Estimates, from a fitted model

Columns: ML-estimated band gap [electronvolts]; ML-estimated Youngs modulus [gigapascals]
SrHgGeS4 | 3.0 50
monoclinic V2CdS2O8 (C2/c) | 2.3 62
RbHgI2Br | 2.7 17
orthorhombic Nb2Sb2PbO9 (Cmc21) | 3.0 110
HoCuOSe | 2.5 100
LiSb | 0.57 37
K2Al3AgSe6 | 2.8 32
RbInW3O8 | 1.4 160